Properties predicted by machine learning for real and hypothetical materials:

Au(111) deposited on hexagonal GaN(11-20) by ML-r2SCAN+rVV10 => shortest interfacial contact distance 2.25 Å
ThN(100) deposited on FeAl<sub>3</sub>Si<sub>2</sub>(001) by ML-r2SCAN+rVV10 => shortest interfacial contact distance 2.01 Å
Fddd Ag2SO4(011) on Fd-3m CoAl2O4(110) by ML-r2SCAN+rVV10 => shortest interfacial contact distance 1.92 Å
P21/m Nb2Se3(10-1) on Pm-3n W(100) by ML-r2SCAN+rVV10 => shortest interfacial contact distance 2.51 Å
Ag(111) deposited on NdRhO<sub>3</sub>(100) by ML-r2SCAN+rVV10 => shortest interfacial contact distance 2.22 Å
WSi<sub>2</sub>(101) deposited on SrIn<sub>2</sub>O<sub>4</sub>(001) by ML-r2SCAN+rVV10 => shortest interfacial contact distance 1.64 Å
ScAlN<sub>2</sub>(010) [wurtzite (10-10)] deposited on cubic C(111) by ML-r2SCAN+rVV10 => shortest interfacial contact distance 1.54 Å
La<sub>2</sub>SiO<sub>5</sub>(10-1) deposited on Si(110) by ML-r2SCAN+rVV10 => shortest interfacial contact distance 1.71 Å
HfPdSn(100) deposited on cubic CdSe(100) by ML-r2SCAN+rVV10 => shortest interfacial contact distance 2.59 Å
Cu<sub>3</sub>Al(001) deposited on Pb<sub>2</sub>OClF(010) by ML-r2SCAN+rVV10 => shortest interfacial contact distance 2.26 Å
Pd<sub>2</sub>Si(0001) deposited on cubic GeTe(100) by ML-r2SCAN+rVV10 => shortest interfacial contact distance 2.51 Å
PtS<sub>2</sub>(0001) deposited on Cu(100), fit 2 by ML-r2SCAN+rVV10 => shortest interfacial contact distance 2.24 Å
La<sub>2</sub>Hf<sub>2</sub>O<sub>7</sub>(110) deposited on SrCu<sub>2</sub>O<sub>2</sub>(100) by ML-r2SCAN+rVV10 => shortest interfacial contact distance 1.88 Å
ScN(100) deposited on Bi<sub>2</sub>Al<sub>4</sub>O<sub>9</sub>(100) by ML-r2SCAN+rVV10 => shortest interfacial contact distance 2.48 Å
Ni<sub>2</sub>B(101) deposited on TcP<sub>3</sub>(100) by ML-r2SCAN+rVV10 => shortest interfacial contact distance 2.03 Å
Pmmn RuB2(110) on Fm-3m PbSe(110) by ML-r2SCAN+rVV10 => shortest interfacial contact distance 2.06 Å
Pb(111) deposited on MgF<sub>2</sub>(110) by ML-r2SCAN+rVV10 => shortest interfacial contact distance 2.91 Å
BaSrTi<sub>2</sub>O<sub>6</sub>(100) [perovskite (110)] deposited on Sr<sub>2</sub>Ta<sub>2</sub>O<sub>7</sub>(010) by ML-r2SCAN+rVV10 => shortest interfacial contact distance 2.38 Å
BaMg<sub>2</sub>Bi<sub>2</sub>(0001) deposited on ScNiSb(110), fit 2 by ML-r2SCAN+rVV10 => shortest interfacial contact distance 2.63 Å
Pm-3m SrTl(111) on Fm-3m PbF2(111) by ML-r2SCAN+rVV10 => shortest interfacial contact distance 2.41 Å
Fe(110) deposited on Ti<sub>2</sub>AlC(0001) by ML-r2SCAN+rVV10 => shortest interfacial contact distance 2.49 Å
BaGeO<sub>3</sub>(001) deposited on Cu<sub>2</sub>CdSnTe<sub>4</sub>(101) by ML-r2SCAN+rVV10 => shortest interfacial contact distance 2.05 Å
Hf<sub>3</sub>AlN(001) deposited on WSe<sub>2</sub>(0001) by ML-r2SCAN+rVV10 => shortest interfacial contact distance 2.69 Å
WSi<sub>2</sub>(001) deposited on ScAs(100) [F-43m] by ML-r2SCAN+rVV10 => shortest interfacial contact distance 2.38 Å
Ia-3 Lu2O3(100) on P6/mmm TaB2(10-12) by ML-r2SCAN+rVV10 => shortest interfacial contact distance 1.85 Å
Cm InGa3N4(010) [wurtzite (11-20)] on P63/mmc K3As(0001) by ML-r2SCAN+rVV10 => shortest interfacial contact distance 2.50 Å
Au(111) deposited on FePt(001) by ML-r2SCAN+rVV10 => shortest interfacial contact distance 2.68 Å
CrO<sub>2</sub>(110) deposited on AgTcO<sub>4</sub>(001) by ML-r2SCAN+rVV10 => shortest interfacial contact distance 2.09 Å
P63/mmc MnTe(10-10) on P4mm BaTiO3(110) by ML-r2SCAN+rVV10 => shortest interfacial contact distance 2.00 Å
ZnSe(110) deposited on Ta<sub>3</sub>AlC<sub>2</sub>(0001) by ML-r2SCAN+rVV10 => shortest interfacial contact distance 2.52 Å
SrTa<sub>2</sub>O<sub>6</sub>(100) deposited on NaH(100) by ML-r2SCAN+rVV10 => shortest interfacial contact distance 2.16 Å
CaF<sub>2</sub>(110) deposited on hexagonal CdSe(10-10) by ML-r2SCAN+rVV10 => shortest interfacial contact distance 2.26 Å